| Compound | Space group | Theory | Resistivity times mean free path along best axis [×10⁻¹⁶ Ω m²] |
|---|---|---|---|
| ZrMnP | Pnma | ML-r²SCAN | 34 |
| trigonal Ti₂IrP | P3m1 | ML-r²SCAN | 14 |
| orthorhombic Pd₄AgZn₃ | Pmmm | ML-r²SCAN | 11 |
| monoclinic Ca₄Ag₂Au₅ | P2/m | ML-r²SCAN | 17 |
| rhombohedral La₃Ni₇Ag₂ | R3̄m | ML-r²SCAN | 20 |
| monoclinic CaBiAsPd₃ | C2/m | ML-r²SCAN | 15 |
| orthorhombic Ba₃Cu₂Ga₂ | Immm | ML-r²SCAN | 18 |
| Y2Ni4SnAs3 | P-4 | ML-r²SCAN | 14 |
| Fe4PtAg5 | P-1 | ML-r²SCAN | 11 |
| Ca2Mg3ZrCu6O15 | Cm | ML-r²SCAN | 30 |
| Sr2Rh2ZnSn | Ibam | ML-r²SCAN | 18 |
| NaSnSe2 | P4/mmm | ML-r²SCAN | 18 |
| rhombohedral Ba₂Sr₄Ga₉Pd₃Pt₈Rh₄ | R3 | ML-r²SCAN | 23 |
| monoclinic Nb₃FePd₃Ru₂₄ | C2/m | ML-r²SCAN | 10 |
| orthorhombic CuNi₃P₂ | Ibam | ML-r²SCAN | 10 |
| CrNi3Zn | C2/c | ML-r²SCAN | 14 |
| hexagonal Ta₃InAs₂ | P6₃/mmc | ML-r²SCAN | 28 |
| hexagonal Zr₄ZnC₃ | P6₃/mmc | ML-r²SCAN | 19 |
| tetragonal SrRuB | P4/nmm | ML-r²SCAN+rVV10 | 16 |
| monoclinic Ba₂₄Zr₂Ga₆Co₅Sn₂ | C2/m | ML-r²SCAN | 67 |
| tetragonal Hf₂SnIr₂NiGa₂ | P4̄m2 | ML-r²SCAN | 43 |
| Y2FeAuC | P4/mmm | ML-r²SCAN | 19 |
| triclinic Tl₂Ce₂LuS₆ | P1 | ML-r²SCAN+rVV10 | 180 |
| tetragonal ordered Zr₀.₅Ti₁.₅Rh | P4mm | ML-r²SCAN | 14 |